Properties predicted by machine learning (not first-principles results).

amorphous B83Hf17 | ML-r²SCAN (remark: a learned potential made the glass; the modulus is about 15% above a fully relaxed glass's) | Young's modulus E 242 GPa
non-crystalline Fe0.57B0.22P0.21 | ML-r²SCAN (remark: a learned potential made the glass; the modulus is about 15% above a fully relaxed glass's) | Young's modulus E 176 GPa
non-crystalline Ta0.62Zr0.25Hf0.13O2.31 | ML-r2SCAN+rVV10 (remark: a learned potential made the glass) | Young's modulus E 107 GPa
amorphous Ti38Ta36Al26 | ML-r²SCAN (remark: a learned potential made the glass; the modulus is about 15% above a fully relaxed glass's) | Young's modulus E 127 GPa
non-crystalline Nb0.58La0.37Sn0.05O2.1 | ML-r2SCAN+rVV10 (remark: a learned potential made the glass) | Young's modulus E 77 GPa
amorphous In48Sn24Zn15Fe13 oxide | ML-r2SCAN+rVV10 (remark: a learned potential made the glass) | Young's modulus E 111 GPa
non-crystalline Cu0.31Zn0.29Ge0.2Si0.2 | ML-r²SCAN (remark: a learned potential made the glass; the modulus is about 15% above a fully relaxed glass's) | Young's modulus E 77 GPa
non-crystalline Pb0.55B0.35Ge0.1O1.27 | ML-r2SCAN+rVV10 (remark: a learned potential made the glass) | Young's modulus E 34.9 GPa
non-crystalline Te0.73Pb0.19Hf0.08O1.81 | ML-r2SCAN+rVV10 (remark: a learned potential made the glass) | Young's modulus E 40.6 GPa
non-crystalline Zn0.54Ti0.17Si0.15Sn0.14O1.46 | ML-r2SCAN+rVV10 (remark: a learned potential made the glass) | Young's modulus E 100 GPa
amorphous Zr64Fe36 | ML-r²SCAN (remark: a learned potential made the glass; the modulus is about 15% above a fully relaxed glass's) | Young's modulus E 71 GPa
non-crystalline B0.8Ta0.13Al0.07O1.63 | ML-r2SCAN+rVV10 (remark: a learned potential made the glass) | Young's modulus E 41.9 GPa
non-crystalline Ni0.76H0.24 (1.910 g/cc) | ML-r2SCAN+rVV10 (remark: a learned potential made the glass) | Young's modulus E 114 GPa
non-crystalline silicon-boron-carbon-hydrogen (8 at.% Si, 5 at.% B, 75 at.% C and 12 at.% H, 2.623 g/cc) | ML-r2SCAN+rVV10 (remark: a learned potential made the glass) | Young's modulus E 341 GPa
a-Bi0.72Hf0.17Sb0.11 | ML-r2SCAN+rVV10 (remark: a learned potential made the glass) | Young's modulus E 35.0 GPa
amorphous Ag23In77 | ML-r2SCAN+rVV10 (remark: a learned potential made the glass) | Young's modulus E 43.2 GPa
non-crystalline Se0.62Ba0.27As0.11 | ML-r2SCAN+rVV10 (remark: a learned potential made the glass) | Young's modulus E 23.6 GPa
amorphous In59Sn30Zn11 oxide | ML-r2SCAN+rVV10 (remark: a learned potential made the glass) | Young's modulus E 113 GPa
non-crystalline Hf0.87Pb0.13O1.87 | ML-r2SCAN+rVV10 (remark: a learned potential made the glass) | Young's modulus E 125 GPa
non-crystalline Sb0.51Ge0.27Se0.22 | ML-r2SCAN+rVV10 (remark: a learned potential made the glass) | Young's modulus E 34.8 GPa
non-crystalline Zn0.75Zr0.25O1.25 | ML-r2SCAN+rVV10 (remark: a learned potential made the glass) | Young's modulus E 101 GPa
non-crystalline Te0.4Se0.38Ge0.22 | ML-r2SCAN+rVV10 (remark: a learned potential made the glass) | Young's modulus E 16.6 GPa
non-crystalline Ta0.58Al0.26Bi0.16O2.08 | ML-r2SCAN+rVV10 (remark: a learned potential made the glass) | Young's modulus E 88 GPa
non-crystalline Nb0.69Ge0.15Hf0.16O2.34 | ML-r2SCAN+rVV10 (remark: a learned potential made the glass) | Young's modulus E 72 GPa